Machine-learning estimates, not calculations

LaMg2(111) covered by ZrRh3(111) / ML-predicted r2SCAN+rVV10 / work of separation: 3.37 J/m²
R-3m Sb(01-15) on P63mc CdSe(10-10) / ML-predicted r2SCAN+rVV10 (remark: this method failed a lab check: work of separation) / work of separation: 0.44 J/m²
iridium(110) covered by hafnium diboride (0001) / ML-predicted r2SCAN+rVV10 / work of separation: 6.83 J/m²
hexagonal cadmium sulfide (10-10) covered by lithium iodide (100) / ML-predicted r2SCAN+rVV10 / work of separation: 0.4 J/m²
potassium chloride (110) covered by zirconium triselenide (001) / ML-predicted r2SCAN+rVV10 / work of separation: 0.23 J/m²
CZTS(100) covered by ScNi2(100) / ML-predicted r2SCAN+rVV10 (remark: this method failed a lab check: work of separation) / work of separation: 3.28 J/m²
sodium chloride (110) covered by barium magnesium niobate (11-20) / ML-predicted r2SCAN+rVV10 / work of separation: 0.73 J/m²
platinum manganese (101) covered by PrMg(100) / ML-predicted r2SCAN+rVV10 / work of separation: 2.81 J/m²
lutetium niobate (010) covered by fcc cobalt(111) / ML-predicted r2SCAN+rVV10 (remark: this method failed a lab check: work of separation) / work of separation: 0.91 J/m²
I4/mmm TiAl3(001) on Fm-3m ZrC(100) / ML-predicted r2SCAN+rVV10 / work of separation: 2.5 J/m²
P2/c InNbO4(110) on F-43m CdS(110) / ML-predicted r2SCAN+rVV10 / work of separation: 0.56 J/m²
P63/mmc Hf(10-10) on I-42d AgAlSe2(110) / ML-predicted r2SCAN+rVV10 (remark: this method failed a lab check: work of separation) / work of separation: 2.36 J/m²
titanium nitride (001)–Mg-terminated potassium magnesium fluoride (001) interface / ML-predicted r2SCAN+rVV10 (remark: this method failed a lab check: a work of adhesion's change between two substrates) / work of separation: 0.58 J/m²
yttrium dihydride (111) covered by dysprosium(0001) / ML-predicted r2SCAN+rVV10 / work of separation: 1.99 J/m²
SrAu2O4(112) covered by tungsten diselenide (0001) / ML-predicted r2SCAN+rVV10 / work of separation: 0.39 J/m²
calcium fluoride (111) covered by scandium monogermanide (001) / ML-predicted r2SCAN+rVV10 (remark: this method failed a lab check: work of separation) / work of separation: 0.74 J/m²
tantalum(111) covered by VRh3(111) / ML-predicted r2SCAN+rVV10 / work of separation: 4.78 J/m²
tungsten diselenide (0001) covered by FeNi3(111) / ML-predicted r2SCAN+rVV10 (remark: this method failed a lab check: work of separation) / work of separation: 1.11 J/m²
Cmcm TaB(001) on Pm-3m YAg(110) / ML-predicted r2SCAN+rVV10 / work of separation: 3.04 J/m²
barium cerate (001) covered by FeNi3(100) / ML-predicted r2SCAN+rVV10 (remark: this method failed a lab check: work of separation) / work of separation: 1.96 J/m²
rubidium azide (112) covered by Cu2HgSiTe4(110) / ML-predicted r2SCAN+rVV10 / work of separation: 0.46 J/m²
barium hexafluorostannate (11-20) covered by niobium-germanium(111) / ML-predicted r2SCAN+rVV10 (remark: this method failed a lab check: work of separation) / work of separation: 1.33 J/m²
niobium(110) covered by ZrW2(110) / ML-predicted r2SCAN+rVV10 / work of separation: 4.58 J/m²
R-3m Bi2Te3(0001) on Fdd2 Sr3As4(010) / ML-predicted r2SCAN+rVV10 / work of separation: 0.43 J/m²
F-43m GaP(110) on P-4m2 Si3Ge(110) [diamond structure (100)] / ML-predicted r2SCAN+rVV10 / work of separation: 1.83 J/m²
PZT 50/50 (100) [perovskite (110)] covered by Co2MnAl(100) / ML-predicted r2SCAN+rVV10 (remark: this method failed a lab check: work of separation) / work of separation: 2.13 J/m²
P4/mmm FePd(001) on Fd-3m LaPt2(111) / ML-predicted r2SCAN+rVV10 / work of separation: 3.02 J/m²
ruthenium(10-10) covered by Ti3AlC(100) / ML-predicted r2SCAN+rVV10 / work of separation: 4.91 J/m²
potassium(110)–corundum-type alumina(11−20) interface / ML-predicted r2SCAN+rVV10 (remark: this method failed a lab check: a work of adhesion's change between two substrates) / work of separation: 0.72 J/m²
Pnma PtSi(100) on Pnnm CuSe2(001) / ML-predicted r2SCAN+rVV10 / work of separation: 1.55 J/m²
neodymium oxysulfide (0001) covered by gallium(II) sulfide (0001) / ML-predicted r2SCAN+rVV10 / work of separation: 0.36 J/m²
copper aluminum disulfide (110) covered by aluminum(111) / ML-predicted r2SCAN+rVV10 (remark: this method failed a lab check: work of separation) / work of separation: 0.73 J/m²